Rough figures, taken from calculations and perturbed at random

| crystal | symmetry | system | functional | result |
|---|---|---|---|---|
| zircon-type ZrSiO<sub>4</sub> | - | La<sub>Zr</sub> | approximate HSE06 | (0/1+) level's depth below the conduction band minimum 6.09 eV |
| 4H-silicon carbide | P6<sub>3</sub>mc, no. 186 | As<sub>Si</sub>-F<sub>C</sub> associate | approximate HSE06 | (1+/2+) level's depth below the conduction band minimum 1.23 eV |
| alpha-aluminum oxide | R-3c, no. 167 | Hf<sub>Al</sub>-Hf<sub>Al</sub> associate | approximate HSE06 | (2-/1-) level's depth below the conduction band minimum -0.03 eV |
| ordered Hf<sub>0.5</sub>Zr<sub>0.5</sub>O<sub>2</sub> | Pc, no. 7 | N<sub>O</sub>-Ta<sub>Hf</sub> associate, alloy in an ordered configuration | approximate HSE06 | (3+/4+) level's depth below the conduction band minimum 4.44 eV |